Estimated by a model fitted to DFT

Within ML-predicted hybrid DFT (HSE06), the Te-Li pair (Te_O–Li_i) in sapphire (Al2O3) is found to have a binding energy (positive if they attract) (Te_O(+1) + Li_i(+1) → Te_O–Li_i(+2)) of 0.02 eV.
The Mo-Te pair (Mo_Si–Te_O) in sinoite (N2OSi2) was studied in estimated hybrid DFT (HSE06), where its binding energy (positive if they attract) (Mo_Si(0) + Te_O(0) → Mo_Si–Te_O(0)) equals 1.04 eV.
The B-vacancy pair (B_La–V_La) in hexagonal La2O3 was studied in ML-hybrid DFT (HSE06), where its binding energy (positive if they attract) (B_La(-2) + v_La(-3) → B_La–v_La(-5)) equals -0.25 eV.
Interstitial Mn next to interstitial vanadium (V, which isn't a vacancy) in CuAu-I ordered InGaAs2 (P-4m2) (an ordered alloy) was studied in estimated hybrid DFT (HSE06), where its binding energy (positive if they attract) (Fermi level at the conduction band's bottom) equals 0.62 eV.
Within estimated hybrid DFT (HSE06), the Sc-Ta pair (Sc_Ga–Ta_Ga) in wurtzite GaN (P6_3mc, No. 186) is found to have a binding energy (positive if they attract) (Sc_Ga(0) + Ta_Ga(0) → Sc_Ga–Ta_Ga(0)) of 0.28 eV.
The Hf-Y pair (Hf_Ga–Y_Ga) in zinc-blende AsGa (F-43m, No. 216) was studied in ML-hybrid DFT (HSE06), where its binding energy (positive if they attract) (between neutral defects) equals 0.02 eV.
Cl on Si's site next to interstitial Na in diamond cubic Si (Fd-3m) was studied in ML-predicted hybrid DFT (HSE06), where its binding energy (positive if they attract) (Cl_Si(0) + Na_i(+1) → Cl_Si–Na_i(+1)) equals 0.72 eV.
Within ML-estimated hybrid DFT (HSE06), the Nb-Y pair (Nb_Al–Y_Al) in wurtzite AlN is found to have a binding energy (positive if they attract) (between neutral defects) of 0.29 eV.
The S-Si pair (S_Mo–Si_Mo) in 2H-MoS2 (P6_3/mmc, No. 194) was studied in estimated hybrid DFT (HSE06), where its binding energy (positive if they attract) (S_Mo(0) + Si_Mo(-1) → S_Mo–Si_Mo(-1)) equals 0.45 eV.
The Fe-P pair (Fe_Si–P_Si) in zircon-type HfO4Si was studied in surrogate hybrid DFT (HSE06), where its binding energy (positive if they attract) (Fermi level at the conduction band's bottom) equals -2.03 eV.
Within estimated hybrid DFT (HSE06), the Be-Ga pair (Be_Ti–Ga_Ti) in anatase O2Ti (I4_1/amd, No. 141) is found to have a binding energy (positive if they attract) (Be_Ti(+1) + Ga_Ti(0) → Be_Ti–Ga_Ti(+1)) of 0.85 eV.
Be on Hf's site next to Fe on Hf's site in monoclinic HfO2 (P21/c) was studied in surrogate hybrid DFT (HSE06), where its binding energy (positive if they attract) (between neutral defects) equals 0.87 eV.
Within estimated hybrid DFT (HSE06), Al on Zr's site next to S on O's site in HfZrO4 (Pc) (an ordered alloy) is found to have a binding energy (positive if they attract) (Al_Zr(-1) + S_O(+2) → Al_Zr–S_O(+1)) of 1.73 eV.
Within ML-hybrid DFT (HSE06), Sb on In's site next to interstitial O in bixbyite In2O3 (Ia-3) is found to have a binding energy (positive if they attract) (between neutral defects) of 2.19 eV.
The Mg-Mo pair (Mg_Ge–Mo_Ge) in alpha-quartz GeO2 (P3_121, No. 152) was studied in surrogate hybrid DFT (HSE06), where its binding energy (positive if they attract) (between neutral defects) equals 3.68 eV.
The C-S pair (C_O–S_O) in baddeleyite (O2Zr) was studied in ML-predicted hybrid DFT (HSE06), where its binding energy (positive if they attract) (C_O(+6) + S_O(0) → C_O–S_O(+6)) equals 1.37 eV.
Within surrogate hybrid DFT (HSE06), the Ti-O pair (Ti_In–O_i) in ZB InP is found to have a binding energy (positive if they attract) (Ti_In(0) + O_i(0) → Ti_In–O_i(0)) of 0.35 eV.
The Ga-vacancy pair (Ga_N–V_Si) in beta-N4Si3 was studied in ML-predicted hybrid DFT (HSE06), where its binding energy (positive if they attract) (Ga_N(0) + v_Si(-2) → Ga_N–v_Si(-2)) equals 5.36 eV.
Within ML-predicted hybrid DFT (HSE06), Fe on Ga's site next to Hf on Ga's site in beta-Ga2O3 (C2/m) is found to have a binding energy (positive if they attract) (Fe_Ga(-1) + Hf_Ga(+1) → Fe_Ga–Hf_Ga(0)) of 0.61 eV.
The Si-C pair (Si_C–C_i) in cubic diamond (C) was studied in ML-hybrid DFT (HSE06), where its binding energy (positive if they attract) (Si_C(0) + C_i(-1) → Si_C–C_i(-1)) equals 2.11 eV.
Within ML-hybrid DFT (HSE06), Cu on Si's site next to interstitial K in α-quartz SiO2 (P3221) is found to have a binding energy (positive if they attract) (Cu_Si(0) + K_i(+1) → Cu_Si–K_i(+1)) of 1.07 eV.
A vacancy of Si next to interstitial Co in 4H-SiC (P63mc) was studied in ML-estimated hybrid DFT (HSE06), where its binding energy (positive if they attract) (between neutral defects) equals 4.65 eV.
The O-Ta pair (O_Te–Ta_Zn) in zinc-blende TeZn was studied in estimated hybrid DFT (HSE06), where its binding energy (positive if they attract) (O_Te(0) + Ta_Zn(-1) → O_Te–Ta_Zn(-1)) equals 0.45 eV.
The As-W pair (As_Ti–W_Ti) in antiferrodistortive O3SrTi was studied in estimated hybrid DFT (HSE06), where its binding energy (positive if they attract) (Fermi level at the host's own trapped hole's level) equals -0.01 eV.
B on Y's site next to S on O's site in cubic Y2O3 (Ia-3) was studied in surrogate hybrid DFT (HSE06), where its binding energy (positive if they attract) (B_Y(-1) + S_O(0) → B_Y–S_O(-1)) equals 1.49 eV.
Within surrogate hybrid DFT (HSE06), the Ba-vacancy pair (Ba_La–V_O) in rhombohedral AlLaO3 is found to have a binding energy (positive if they attract) (Fermi level at the conduction band's bottom) of 0.03 eV.
Within ML-estimated hybrid DFT (HSE06), the Ba-Na pair (Ba_Mg–Na_Mg) in MgO (Fm-3m, No. 225) is found to have a binding energy (positive if they attract) (Ba_Mg(+1) + Na_Mg(-1) → Ba_Mg–Na_Mg(0)) of 0.59 eV.
Within ML-predicted hybrid DFT (HSE06), In on Sn's site next to Se on O's site in rutile SnO2 (P42/mnm) is found to have a binding energy (positive if they attract) (Fermi level at the valence band's top) of 2.38 eV.
The H-K pair (H_i–K_i) in wurtzite OZn (P6_3mc, No. 186) was studied in ML-estimated hybrid DFT (HSE06), where its binding energy (positive if they attract) (between neutral defects) equals -0.33 eV.